Surrogate-model predictions

We ran ML-estimated r²SCAN+rVV10 on the cubic ZnS(110)/HfSe₃(10-1) interface and found that its work of separation per unit area is 0.5 J/m^2. We ran ML-estimated r²SCAN+rVV10 on the TaGe₂(10-10)/CuAu(001) interface and found that its work of separation per unit area is 3.2 J/m^2. We ran ML-estimated r²SCAN+rVV10 on the YAg(100)/cubic GeTe(100) interface (remark: this method failed a lab check: work of separation) and found that its work of separation per unit area is 2.7 J/m^2. We ran ML-estimated r²SCAN+rVV10 on the ZnSnAs₂(110)/InGaAs₂(112) [zincblende (110)] interface and found that its work of separation per unit area is 1.5 J/m^2. We ran ML-estimated r²SCAN+rVV10 on the YH₂(110)/Os(10-10) interface and found that its work of separation per unit area is 2.7 J/m^2. When Im-3m Ta(110) on R32 Ni3S2(01-12) is calculated with ML-estimated r²SCAN+rVV10, the work of separation per unit area is 3.8 J/m^2. When the TaB₂(10-12)/LiZn(110) interface is calculated with ML-estimated r²SCAN+rVV10, the work of separation per unit area is 2.8 J/m^2. When R-3m HgIn(10-14) on P63/mmc NiAs(10-11) is calculated with ML-estimated r²SCAN+rVV10, the work of separation per unit area is 1.9 J/m^2. When the Mo₃Si(110)/FeNi₃(110) interface is calculated with ML-estimated r²SCAN+rVV10, the work of separation per unit area is 5.1 J/m^2. When Cu(001) on top of B-type pentoxide-type Ta₂O₅(110) is calculated with ML-estimated r²SCAN+rVV10 (remark: this method failed a lab check: a work of adhesion's change between two substrates), the interface separation energy is 1.1 J/m^2. When the Zr₅Si₃(10-11)/TiTe₂(0001) interface is calculated with ML-estimated r²SCAN+rVV10, the work of separation per unit area is 1.7 J/m^2. We ran ML-estimated r²SCAN+rVV10 on the LiOH(001)/SiO₂(001) (I-42d) interface and found that its work of separation per unit area is 2.1 J/m^2. When Pm-3m ScAl3(110) on P4/nmm TaMoN(001) is calculated with ML-estimated r²SCAN+rVV10, the work of separation per unit area is 1.7 J/m^2. We ran ML-estimated r²SCAN+rVV10 on Fm-3m Co2FeAl(100) on Fdd2 Y3Ge5(011) and found that its work of separation per unit area is 3.8 J/m^2. When TiN(001) on top of matlockite-type LaOCl(001) is calculated with ML-estimated r²SCAN+rVV10 (remark: this method failed a lab check: a work of adhesion's change between two substrates), the interface separation energy is 0.5 J/m^2. We ran ML-estimated r²SCAN+rVV10 on the NaI(100)/hexagonal MoTe₂(0001) interface and found that its work of separation per unit area is 0.2 J/m^2. When the Rh₂P(111)/Sb₂Te₂Se(0001) interface is calculated with ML-estimated r²SCAN+rVV10 (remark: this method failed a lab check: work of separation), the work of separation per unit area is 1 J/m^2. When the Y₂BiO₂(001)/Pd(110) interface is calculated with ML-estimated r²SCAN+rVV10, the work of separation per unit area is 3.6 J/m^2. When the Ni₂Ge(001)/NbC(100) interface is calculated with ML-estimated r²SCAN+rVV10, the work of separation per unit area is 3 J/m^2. We ran ML-estimated r²SCAN+rVV10 on I41/amd TiO2(112) on I-4 ZnAl2Se4(100) and found that its work of separation per unit area is 0.7 J/m^2. When Im-3m Ta(110) on Fm-3m CoSi2(110) is calculated with ML-estimated r²SCAN+rVV10, the work of separation per unit area is 4.7 J/m^2. We ran ML-estimated r²SCAN+rVV10 on the ZrMo₂(100)/TaTe₂(20-1) interface and found that its work of separation per unit area is 2 J/m^2. When Fm-3m Ni(100) on Fm-3m ScS(100) is calculated with ML-estimated r²SCAN+rVV10, the work of separation per unit area is 2.4 J/m^2. When the PdCu₃(110)/Cr₃C₂(001) interface is calculated with ML-estimated r²SCAN+rVV10, the work of separation per unit area is 3.8 J/m^2. We ran ML-estimated r²SCAN+rVV10 on P63/mmc Zr(0001) on I4/mcm W2B(001) and found that its work of separation per unit area is 5 J/m^2. We ran ML-estimated r²SCAN+rVV10 on the InP(111)A/MnTe(0001) interface and found that its work of separation per unit area is 1.3 J/m^2. When the Nb₃Te(111)/Sr₂ZnN₂(001) interface is calculated with ML-estimated r²SCAN+rVV10 (remark: this method failed a lab check: work of separation), the work of separation per unit area is 2.3 J/m^2. When the Co₂Al₉(001)/Au(100) interface is calculated with ML-estimated r²SCAN+rVV10, the work of separation per unit area is 3.1 J/m^2. When the Ta₅B₆(010)/Sc₅Si₃(10-10) interface is calculated with ML-estimated r²SCAN+rVV10, the work of separation per unit area is 4.2 J/m^2. We ran ML-estimated r²SCAN+rVV10 on the YSi(010)/Co₂MnGa(110) interface and found that its work of separation per unit area is 2.7 J/m^2. We ran ML-estimated r²SCAN+rVV10 on the hexagonal NbN(10-12)/YPd₃(111) interface and found that its work of separation per unit area is 3.3 J/m^2. We ran ML-estimated r²SCAN+rVV10 on Cu(001) on Si-ended CoSi(111) (FeSi structure) (remark: this method has passed no lab check, and failed one on pairs that react) and found that its interface separation energy is 3.3 J/m^2.